Values estimated by a neural network for known or invented materials.

[ML-r2SCAN with HSE06 band edges] Ag2SO3 (P2_1/c, No. 14), N_{O} defect (remark: further charges may be stable): charge-state transition level (−1/0) referenced to the VBM = 1.12 eV
[ML-r2SCAN with HSE06 band edges] ZnGeAs2 (I-42d), Li on Zn's site (remark: further charges may be stable): charge-state transition level (−1/0) referenced to the VBM = 0.02 eV
[ML-DD-RSH-CAM] wurtz-stannite Ag2CdSiS4, C_{S} defect (remark: further charges may be stable): charge-state transition level (−1/0) referenced to the VBM = 1.38 eV
[ML-DD-RSH-CAM] RhP2 (P2_1/c, No. 14), Si_{P} defect (remark: further charges may be stable): charge-state transition level (−1/0) referenced to the VBM = 0.00 eV